Predictions of a model fitted to DFT for real and hypothetical materials.

Calculations on tetragonal Sc2AlZr3 (I41/amd) with ML-DFT (r2SCAN) yield a transverse sound velocity of 2.85 km/s.